Estimated by a model fitted to DFT

Ni (111) on top of tungsten carbide-structured MoC (10−10) by surrogate r2SCAN+rVV10 (remark: this method has passed no lab check, and failed one on pairs that react) -> work of separation 4.78 J/m²
Pt (110) (Fm-3m) grown on LaMg<sub>3</sub> (110) (Fm-3m) by surrogate r2SCAN+rVV10 -> work of separation 4.65 J/m²
RuAl (100) (Pm-3m) grown on K<sub>3</sub>Bi (10-11) (P6<sub>3</sub>/mmc) by surrogate r2SCAN+rVV10 (remark: this method failed a lab check: work of separation) -> work of separation 1.62 J/m²
Ta<sub>2</sub>B (101) (I4/mcm) grown on K<sub>2</sub>SO<sub>4</sub> (001) (Pnma) by surrogate r2SCAN+rVV10 (remark: this method failed a lab check: work of separation) -> work of separation 0.69 J/m²
TiN (100) (Fm-3m) grown on RuB<sub>2</sub> (001) (Pmmn) by surrogate r2SCAN+rVV10 -> work of separation 3.29 J/m²
BaNbO<sub>3</sub> (111) (Pm-3m) grown on CdCl<sub>2</sub> (0001) (R-3m) by surrogate r2SCAN+rVV10 (remark: this method failed a lab check: work of separation) -> work of separation 1.05 J/m²
RuAl (111) (Pm-3m) grown on PtSn (10-10) (P6<sub>3</sub>/mmc) by surrogate r2SCAN+rVV10 -> work of separation 3.19 J/m²
Sr (111) on top of cubic perovskite-structured SrVO<sub>3</sub> (110) by surrogate r2SCAN+rVV10 (remark: this method has passed no lab check, and failed one on pairs that react) -> work of separation 1.51 J/m²
P63/mmc Nb2GaC(0001) on Pnnm InS(101) by surrogate r2SCAN+rVV10 (remark: this method failed a lab check: work of separation) -> work of separation 3.33 J/m²
Im-3m Cs(110) on R-3m PtCoO2(01-12) by surrogate r2SCAN+rVV10 -> work of separation 1.09 J/m²
NiGe (001) (Pnma) grown on BaTe (100) (Fm-3m) by surrogate r2SCAN+rVV10 (remark: this method failed a lab check: work of separation) -> work of separation 0.74 J/m²
Au (100) (Fm-3m) grown on Ni<sub>3</sub>Se<sub>2</sub> (11-20) (R32) by surrogate r2SCAN+rVV10 -> work of separation 2.64 J/m²